Crystal; Functional; Remark; Electron Schottky barrier [eV]
monolayer α-In2Se3 (tetrahedral In down) on Ni(111); ML-r²SCAN+rVV10 with HSE06 band edges; this method failed a lab check; 0.25
monolayer SnO on CoSi2(110); ML-r²SCAN+rVV10 with HSE06 band edges; this method failed a lab check; 1.59
dicalcium nitride/gallium(II) sulfide monolayer contact; ML-r²SCAN+rVV10 with HSE06 band edges; this method failed a lab check; 0.34
rhodium(110)/bismuth oxychloride monolayer contact; ML-r²SCAN+rVV10 with HSE06 band edges; this method failed a lab check; -0.22
monolayer ZrSe2 on V(110); ML-r²SCAN+rVV10 with HSE06 band edges; this method failed a lab check; 0.38
cobalt disilicide (111)/molybdenum disulfide monolayer contact; ML-r²SCAN+rVV10 with HSE06 band edges; this method failed a lab check; 0.98
monolayer Bi2Se3 on Bi(01-12); ML-r²SCAN+rVV10 with HSE06 band edges; this method failed a lab check; -0.75
cobalt disilicide (110)/zirconium nitride chloride monolayer contact; ML-r²SCAN+rVV10 with HSE06 band edges; this method failed a lab check; 0.34
monolayer PtTe2 on CuZn(110); ML-r²SCAN+rVV10 with HSE06 band edges; this method failed a lab check; 0.75
lead(110)/indium monoselenide monolayer contact; ML-r²SCAN+rVV10 with HSE06 band edges; this method failed a lab check; 0.13
titanium ditelluride/germanium selenide monolayer contact; ML-r²SCAN+rVV10 with HSE06 band edges; this method failed a lab check; 1.62
iridium(100)/tin monosulfide monolayer contact; ML-r²SCAN+rVV10 with HSE06 band edges; this method failed a lab check; 0.80
Pt₃Sn(111)/germanium monosulfide monolayer contact; ML-r²SCAN+rVV10 with HSE06 band edges; this method failed a lab check; 1.18
Pt₃Sn(111)/WSi₂N₄ monolayer contact; ML-r²SCAN+rVV10 with HSE06 band edges; this method failed a lab check; 1.56
monolayer α-In2Se3 (octahedral In down) on NiSi2(111); ML-r²SCAN+rVV10 with HSE06 band edges; this method failed a lab check; -0.44
PtTe/tin selenide monolayer contact; ML-r²SCAN+rVV10 with HSE06 band edges; this method failed a lab check; 1.23